Estimates for ideal, clean interfaces

| Crystal | Theory | Remark | Result |
|---|---|---|---|
| orthorhombic ScSi(010)/fcc Rh(100) | ML-estimated r2SCAN+rVV10 | - | ideal work of separation (W_sep) 4.74 J m⁻² |
| tetragonal MgF2(100)/orthorhombic YF3(010) | ML-estimated r2SCAN+rVV10 | - | ideal work of separation (W_sep) 0.7 J m⁻² |
| orthorhombic BiInO3(100)/orthorhombic LaScO3(100) | ML-estimated r2SCAN+rVV10 | - | ideal work of separation (W_sep) 2.56 J m⁻² |
| Cmcm YGe(111) on F-43m GaP(110) | ML-estimated r2SCAN+rVV10 | this method failed a lab check: work of separation | ideal work of separation (W_sep) 1.39 J m⁻² |
| B2 VTc(110)/D03 Fe3Al(100) | ML-estimated r2SCAN+rVV10 | - | ideal work of separation (W_sep) 4.57 J m⁻² |
| B2 TbMg(100)/bcc V(111) | ML-estimated r2SCAN+rVV10 | - | ideal work of separation (W_sep) 3.2 J m⁻² |
| hexagonal NbAu2(10-10)/foordite SnNb2O6(100) | ML-estimated r2SCAN+rVV10 | this method failed a lab check: work of separation | ideal work of separation (W_sep) 2.65 J m⁻² |
| rock-salt NdS(100)/rock-salt LiI(110) | ML-estimated r2SCAN+rVV10 | this method failed a lab check: work of separation | ideal work of separation (W_sep) 0.51 J m⁻² |
| hexagonal Hf5Al3N(10-10)/cubic TaIr3(100) | ML-estimated r2SCAN+rVV10 | - | ideal work of separation (W_sep) 5.81 J m⁻² |
| tetragonal MoO2(100)/orthorhombic Ta3N5(110) | ML-estimated r2SCAN+rVV10 | this method failed a lab check: work of separation | ideal work of separation (W_sep) 1.26 J m⁻² |
| Pm-3m TmAu(111) on P6/mmm YCu5(11-21) | ML-estimated r2SCAN+rVV10 | - | ideal work of separation (W_sep) 2.68 J m⁻² |
| cubic Ir(111)/CdSb-type ZnAs(100) | ML-estimated r2SCAN+rVV10 | this method failed a lab check: work of separation | ideal work of separation (W_sep) 2.72 J m⁻² |
| orthorhombic BaTiO3(100)/tetragonal HfO2(001) | ML-estimated r2SCAN+rVV10 | - | ideal work of separation (W_sep) 1.65 J m⁻² |
| bcc Mo(100)/tetragonal CdAs2(110) | ML-estimated r2SCAN+rVV10 | this method failed a lab check: work of separation | ideal work of separation (W_sep) 2.97 J m⁻² |
| monoclinic Pd7Se2(001)/orthorhombic RuB2(110) | ML-estimated r2SCAN+rVV10 | - | ideal work of separation (W_sep) 2.85 J m⁻² |
| Sc(0001) on rock salt-type TiC(110) | ML-estimated r2SCAN+rVV10 | this method has passed no lab check, and failed one on pairs that react | separation work 4.68 J m⁻² |